According to ML-r²SCAN, PuZrSn [Pnma] has a reflectance (550 nm) of 49.0 %.
At the ML-r²SCAN level, Hf2Pt2In [P4/mbm] shows an interband ε2 (1.5 eV) of 26.5.
At the ML-HSE06 level, Cs replacing Ba (Cs_Ba) in mazorite (tribasic barium phosphate) (remark: further charges may be stable) shows a transition level below conduction band (0/-1) of 6.06 eV.
At the ML-r²SCAN+U level, LiZr3CrNi9W2O23 [C2/c] shows a gap slope with pressure of -11 meV/GPa.